Machine-learning estimates, not calculations

[ML-estimated r2SCAN+rVV10] Pnma MoGe2(001) on P63/mmc Co(10-10): work of separation = 3.5 J/m²
[ML-estimated r2SCAN+rVV10] R-3m RbSmO2(0001) on Pmn21 Cu2ZnSiS4(010): work of separation = 0.3 J/m²
[ML-estimated r2SCAN+rVV10] cubic ScB12(111)/hexagonal GaS(0001) stack (remark: this method failed a lab check: work of separation): work of separation = 0.3 J/m²
[ML-estimated r2SCAN+rVV10] orthorhombic MoP2(010)/monoclinic Ca3V2O8(201) stack (remark: this method failed a lab check: work of separation): work of separation = 0.6 J/m²
[ML-estimated r2SCAN+rVV10] orthorhombic V6Si5(110)/tetragonal TaRu(101) stack: work of separation = 4.4 J/m²
[ML-estimated r2SCAN+rVV10] cubic Cs2SnCl6(111)/cubic Rb2SnCl6(111) stack: work of separation = 0.3 J/m²
[ML-estimated r2SCAN+rVV10] cubic LaMg3(110)/cubic Li(100) stack: work of separation = 1.2 J/m²
[ML-estimated r2SCAN+rVV10] cubic HfB12(110)/tetragonal Pd4S(001) stack: work of separation = 4.4 J/m²